Output of a DFT surrogate for known or invented materials

Te₁₃H₁₅NO₄ (space group P1̄) by ML-r2SCAN+rVV10 → estimated E_g 0.66 eV
YBO₂Se (space group Cmc2₁), La replacing Y by ML-DD-RSH-CAM (remark: further charges may be stable) → ε(0/−1) − E_v 3.77 eV